Formula; Method; Remark; Energy of formation [eV per atom]
non-crystalline B25Co13Fe35P27; ML-r2SCAN meta-GGA; a learned potential made the glass; -0.07
amorphous Co82Ni11Mg7; ML-r2SCAN meta-GGA; a learned potential made the glass; 0.08
non-crystalline Ge0.55Nb0.45O2.225; ML-r2SCAN+rVV10; a learned potential made the glass; -2.25
non-crystalline Li0.32Ti0.31Si0.27Y0.1O1.47; ML-r2SCAN+rVV10; a learned potential made the glass; -3.08
non-crystalline In0.62Ga0.16Zn0.11Sn0.11O1.5; ML-r2SCAN+rVV10; a learned potential made the glass; -1.79
non-crystalline S0.6Sb0.3In0.1; ML-r2SCAN+rVV10; a learned potential made the glass; -0.29
non-crystalline S23Te61W16; ML-r2SCAN+rVV10; a learned potential made the glass; -0.10
non-crystalline As45Sb11Se44; ML-r2SCAN+rVV10; a learned potential made the glass; -0.02